Rough figures, taken from calculations and perturbed at random.

The approximate r2SCAN+rVV10 with HSE06 band edges result for the valence band offset E_v(film) − E_v(substrate) of the BaBiO3(20-1)/NiBr2(0001) heterojunction is 2.05 eV.
Entry for the CaZrO3(100)/Sr2B2O5(001) heterojunction: approximate r2SCAN+rVV10 with HSE06 band edges valence band offset E_v(film) − E_v(substrate) = -0.2 eV.
Method: approximate r2SCAN+rVV10 with HSE06 band edges; property: valence band offset E_v(film) − E_v(substrate); structure: the cubic ZrO2(111)/AgScO2(0001) heterojunction; value: about -2.91 eV.
For the valence band offset E_v(film) − E_v(substrate) of Pbca PdS2(001) on Imma SiB3(110), approximate r2SCAN+rVV10 with HSE06 band edges yields about 0.59 eV.
